A machine-learned model estimated all of the following values to approximate the stated functional; they are not calculations or measurements. Some random noise has been added.

Using ML-estimated HSE06, we find that the pair binding strength (energy by which the neutral pair lies below its separate neutral constituents) for the 1NN complex of an interstitial N atom with the Zr-on-W substitution in bulk 2H-WSe2 is about 0.8 eV.
For the nearest-neighbour pair of the Sc-on-Cd substitution and the C_Cd substitutional defect in CdTe (F-43m), the binding energy (drop in energy from two distant neutral defects to one neutral pair) expected from ML-estimated HSE06 is about 0.78 eV.
Next is the Sn_La substitutional defect and one B atom in an interstitial position on neighbouring sites in La2O3 (remark: all defects neutral), where ML-estimated HSE06 puts the pairwise binding energy at 3.0 eV.
The table lists the ML-estimated HSE06 binding energy (drop in energy from two distant neutral defects to one neutral pair) for the first-neighbour pair formed by an extra Cr atom on the monolayer and Se at a site normally held by S in monolayer WS2 as 0.9 eV.
For the Pd-on-W substitution with the Se monovacancy as its nearest neighbour in bulk 2H-WSe2, the neutral-pair binding energy expected from ML-estimated HSE06 is 1.3 eV.
For reference, the ML-estimated HSE06 neutral binding energy (referenced to the two isolated neutral defects, positive if pairing is favoured) for the nearest-neighbour configuration of interstitial N and N at a site normally held by Se in zinc-blende ZnSe is 2.79 eV.
Question: For the first-neighbour pair formed by the Nb_i defect and Ga at a site normally held by Mg in MgO, what is the neutral binding energy (referenced to the two isolated neutral defects, positive if pairing is favoured) in ML-estimated HSE06? Answer: 2.9 eV.
Estimated complex binding energy (sum of the two neutral formation energies minus that of the neutral pair) for crystalline InGaZnO4, with Ga and Zn ordered in rows with one Li atom in an interstitial position sitting right next to Zr at an interstitial site (ML-estimated HSE06): -0.3 eV.
ML-estimated HSE06 puts the pair stabilization energy (energy saved by combining two neutral defects into a neutral complex) for a defect pair in wurtzite ZnO with the Au_Zn substitutional defect next to an interstitial Ni atom at 3.79 eV.
The table lists the ML-estimated HSE06 binding energy (energy released when two neutral defects form a neutral pair) for a single Li atom replacing Zr and vanadium at an interstitial site in adjacent positions in the monoclinic ZrO2 lattice as 7.9 eV.
For the neutral-pair binding energy (positive when the pair is more stable than its separate neutral parts) for a single Co atom replacing Ga and a single S interstitial on neighbouring sites in wurtzite GaN, the ML-estimated HSE06 value is 2.4 eV.
